Rough figures, taken from calculations and perturbed at random

4H-SiC, substitutional Ge on the Si sublattice next to a H atom at an interstitial site by approximate HSE06 → E_B (neutral) 0.14 eV
alpha-quartz SiO2 (P3221), first-neighbour pair formed by the Al_Si substitutional defect and the Cu interstitial by approximate HSE06 → ε(+1/0) above the valence band maximum 2.88 eV
TiN (Fm-3m), H in interstitial configuration, rock-salt by approximate r2SCAN → migration barrier (in all three dimensions) 0.66 eV
wurtzite ZnO, complex of a gallium atom occupying a zinc site and tin on the zinc site by approximate HSE06 → location of ε(+3/+1) above the valence band edge 1.67 eV
wurtzite AlN, vacant Al site next to a single S atom replacing N by approximate HSE06 (remark: S_N–v_Al can rearrange into a lower defect) → +1/0 level relative to the VBM 1.25 eV
β-Si3N4 (P63/m), B on Si's site next to interstitial O by approximate HSE06 (remark: the host may rearrange around B_Si–O_i(-3); B_Si–O_i can rearrange into a lower defect; the host may rearrange around O_i(-2)) → binding energy of the pair in charge state -3 -0.52 eV
HfO2 (Pca21), single Al atom replacing Hf next to Ti at a site normally held by Hf by approximate HSE06 → neutral complex dissociation energy 0.3 eV
Hf0.5Zr0.5O2 in hafnia's polar orthorhombic form, with Hf and Zr in alternate (001) planes, nearest-neighbor pair of a H interstitial and C substituting for O by approximate HSE06 → thermodynamic charge transition level (+1/-1) from the valence band 2.77 eV